Machine-learning estimates, not calculations

InGaZnO4 (indium gallium zinc oxide) (#10), pair made of a Si atom occupying an O lattice site and a Sn atom occupying a Ga lattice site (Si_O–Sn_Ga), ordered alloy structure
functional: ML-predicted HSE06 hybrid DFT
E_bind (Si_O⁰ + Sn_Ga⁺¹ ⇌ (Si_O–Sn_Ga)⁺¹, energy cost of separating the pair): 0.39 eV

molybdenite (moly disulfide) (#194), pair made of a Nb atom occupying a Mo lattice site and a Zr atom occupying a Mo lattice site (Nb_Mo–Zr_Mo)
functional: ML-HSE06 hybrid DFT
E_bind (n-type limit, EF = Ec, energy cost of separating the pair): -0.96 eV

zinc-blende GaAs (F-43m), Be on Ga's site next to interstitial Cl
functional: ML-HSE06 hybrid DFT
E_bind (Be_Ga⁻¹ + Cl_i⁰ ⇌ (Be_Ga–Cl_i)⁻¹, energy cost of separating the pair): 0.45 eV

cubic diindium trioxide, pair made of an Al atom occupying an In lattice site and a La atom occupying an In lattice site (Al_In–La_In)
functional: surrogate HSE06 hybrid DFT
E_bind (Al_In⁺¹ + La_In⁰ ⇌ (Al_In–La_In)⁺¹, energy cost of separating the pair): 0.37 eV